Sb16Se21O3 in P-1, O and Se on each other's sites, charge: 0 by ML-r2SCAN+rVV10 → antisite pair formation energy (nearby sites) 0.70 eV